Approximate values from a learned model for known or invented materials

## Ni6CaGeAs3 [P-6m2, hexagonal]
ML-r²SCAN results
imaginary part of the interband dielectric function at 1 eV: 33.4